Ba3Sb2O8 (R-3m), (11-26) surface / an ML model of the study of adsorption in HSE06 (starting from r2SCAN's structures) / Ead of H using HSE06 -0.1 eV
Co6Pt2Ga(001) surface (Cmcm, No. 63) / ML-r2SCAN meta-GGA / E_vac − EF 4.8 eV
Ni3Zn2Al (P-3m1) / ML-r2SCAN meta-GGA / ħω_p 6.5 eV
F-43m AlSb (110) with an I41/amd ScPO4 (110) overlayer / ML-r2SCAN+rVV10 with HSE06 band edges / valence band offset of the film with respect to the substrate -4.7 eV
Li(110) on Si2N2O(110) (sinoite structure) / ML-r2SCAN+rVV10 with HSE06 band edges / Schottky barrier to the conduction band 2.9 eV
NaCa3SrSiS4 (I-4, No. 82), neutral sulfur vacancy, under sulfur-rich conditions / ML-r2SCAN meta-GGA / defect formation energy 5.1 eV
amorphous SiO2/HfO2 with a dipole layer of Sr oxide / ML-r2SCAN meta-GGA (remark: a learned potential made the glass; this method failed a lab check; the HfO2 is largely crystalline) / ΔVt -1.15 V
Nb3O4N(001) surface (C2/m, No. 12) / ML-r2SCAN meta-GGA / E_vac − EF 4.6 eV
R-3m KLaO2 (10-14) with a P-4m2 AlGaAs2 (112) [zincblende (110)] overlayer / ML-r2SCAN+rVV10 with HSE06 band edges / valence band offset of the film with respect to the substrate 1.3 eV
In0.3125Ga0.6875As0.5625P0.4375/AlAs0.8125P0.1875 heterojunction on GaAs(001) / ML-HSE06+SOC (remark: this method failed a lab check) / valence band offset of the first layer with respect to the second layer 0.5 eV
P-3m1 La2O3(01-11) on F-43m BAs(110) / ML-r2SCAN+rVV10 with HSE06 band edges / valence band offset of the film with respect to the substrate -2.2 eV
Sc5Zr5N4 (P-3m1, No. 164), neutral nitrogen vacancy, under nitrogen-rich conditions / ML-DFT (PBEsol) / defect formation energy 4.5 eV